Surrogate-model predictions

- 2H-tungsten diselenide, Li_W–W_Se pair: surrogate HSE binding energy (positive if they attract) (Li_W(-1) + W_Se(0) → Li_W–W_Se(-1)) 0.7 eV
- silicon, Ag_Si–Mn_i pair: ML-estimated HSE binding energy (positive if they attract) (Ag_Si(0) + Mn_i(+1) → Ag_Si–Mn_i(+1)) 1.4 eV
- aluminum nitride, Fe_Al–Ta_Al pair: surrogate HSE binding energy (positive if they attract) (Fe_Al(-1) + Ta_Al(0) → Fe_Al–Ta_Al(-1)) 0.64 eV
- gallium nitride, P_Ga–Ta_Ga pair: ML-estimated HSE binding energy (positive if they attract) (P_Ga(+1) + Ta_Ga(0) → P_Ga–Ta_Ga(+1)) 0.8 eV
- o-hafnium oxide (Pca21), I_O–H_i pair: ML-predicted HSE binding energy (positive if they attract) (I_O(+3) + H_i(+1) → I_O–H_i(+4)) -0.19 eV
- beta-Ga2O3 (C2/m), interstitial Cu next to interstitial Ga: surrogate HSE binding energy (positive if they attract) (Cu_i(+1) + Ga_i(+1) → Cu_i–Ga_i(+2)) 1.03 eV
- 3C-silicon carbide (F-43m), Cl_C–Ti_Si pair: ML-HSE binding energy (positive if they attract) (Cl_C(+3) + Ti_Si(0) → Cl_C–Ti_Si(+3)) 0.79 eV
- h-BN (P63/mmc), Y on B's site next to interstitial F: surrogate HSE binding energy (positive if they attract) (between neutral defects) 2.54 eV
- monoclinic ZrO2 (P21/c), In on Zr's site next to Mg on Zr's site: ML-predicted HSE binding energy (positive if they attract) (In_Zr(-1) + Mg_Zr(-2) → In_Zr–Mg_Zr(-3)) -0.26 eV
- HfSiO4 (I41/amd), vacancy of O next to a vacancy of O: ML-estimated HSE binding energy (positive if they attract) (v_O(-2) + v_O(-2) → v_O–v_O(-4)) 0.05 eV
- α-alumina, Ge_Al–C_i pair: ML-HSE binding energy (positive if they attract) (Ge_Al(-1) + C_i(-1) → Ge_Al–C_i(-2)) 1.42 eV
- HZO (Pc), Fe_Hf–N_O pair, ordered alloy structure: surrogate HSE binding energy (positive if they attract) (Fe_Hf(-1) + N_O(+1) → Fe_Hf–N_O(0)) 0.84 eV
- magnesium oxide, Be_Mg–H_i pair: ML-predicted HSE binding energy (positive if they attract) (Be_Mg(0) + H_i(-1) → Be_Mg–H_i(-1)) 1.57 eV
- rutile germanium dioxide, Ag_Ge–V_Ge pair: ML-estimated HSE binding energy (positive if they attract) (Ag_Ge(-1) + v_Ge(0) → Ag_Ge–v_Ge(-1)) 1.94 eV
- cuprite (cuprous oxide), Mo_Cu–Ti_Cu pair: surrogate HSE binding energy (positive if they attract) (Mo_Cu(+1) + Ti_Cu(+1) → Mo_Cu–Ti_Cu(+2)) -0.41 eV
- rutile tin dioxide (P42/mnm), W_Sn–V_Sn pair: ML-estimated HSE binding energy (positive if they attract) (W_Sn(+1) + v_Sn(-3) → W_Sn–v_Sn(-2)) 4.03 eV
- cadmium telluride, Y_Cd–V_Cd pair: estimated HSE binding energy (positive if they attract) (Fermi level at the valence band's top) 0.28 eV
- zinc telluride, Nb_Zn–Te_i pair: ML-predicted HSE binding energy (positive if they attract) (Nb_Zn(-1) + Te_i(0) → Nb_Zn–Te_i(-1)) 0.65 eV
- 2H-MoS2 (P63/mmc), Lu on Mo's site next to P on Mo's site: ML-predicted HSE binding energy (positive if they attract) (Lu_Mo(-1) + P_Mo(0) → Lu_Mo–P_Mo(-1)) 0.45 eV
- CuAu-type InGaAs2, Li_In–In_i pair, ordered alloy structure: surrogate HSE binding energy (positive if they attract) (between neutral defects) 3.23 eV
- ZrSiO4 (I41/amd), Ca on Zr's site next to Ga on Zr's site: surrogate HSE binding energy (positive if they attract) (Ca_Zr(0) + Ga_Zr(0) → Ca_Zr–Ga_Zr(0)) 0.85 eV
- alpha-quartz silica, B_Si–Zn_Si pair: ML-predicted HSE binding energy (positive if they attract) (B_Si(-1) + Zn_Si(-1) → B_Si–Zn_Si(-2)) 0.17 eV
- IGZO (P2/m), Mg_Zn–Na_Zn pair, ordered alloy structure: ML-HSE binding energy (positive if they attract) (Fermi level at the conduction band's bottom) 0.02 eV
- bixbyite scandium oxide, Cd_Sc–N_O pair: ML-HSE binding energy (positive if they attract) (Cd_Sc(-1) + N_O(-1) → Cd_Sc–N_O(-2)) -0.22 eV
- cubic ceria, defect pair of a Si-on-Ce substitution and a vanadium interstitial defect: surrogate HSE binding energy (positive if they attract) (Si_Ce(0) + vanadium_i(0) → Si_Ce–vanadium_i(0)) 1.18 eV
- α-calcium fluoride, Cd_Ca–Si_Ca pair: surrogate HSE binding energy (positive if they attract) (Cd_Ca(0) + Si_Ca(0) → Cd_Ca–Si_Ca(0)) 0.59 eV
- wurtzite beryllium oxide, Ti_Be–Zn_Be pair: surrogate HSE binding energy (positive if they attract) (Ti_Be(+1) + Zn_Be(0) → Ti_Be–Zn_Be(+1)) 0.13 eV
- indium phosphide, K_In–N_P pair: surrogate HSE binding energy (positive if they attract) (between neutral defects) 0.91 eV
- zinc oxide, Se_O–Si_O pair: ML-estimated HSE binding energy (positive if they attract) (Se_O(0) + Si_O(+1) → Se_O–Si_O(+1)) 0.87 eV
- cubic Y2O3 (Ia-3), Sb on Y's site next to interstitial F: surrogate HSE binding energy (positive if they attract) (Sb_Y(+2) + F_i(0) → Sb_Y–F_i(+2)) 0.02 eV
- tetragonal SrTiO3 (I4/mcm), Fe on Ti's site next to Zn on Sr's site: ML-estimated HSE binding energy (positive if they attract) (between neutral defects) 0.09 eV
- 2H-tungsten disulfide, V_S–Li_i pair: estimated HSE binding energy (positive if they attract) (between neutral defects) 1.32 eV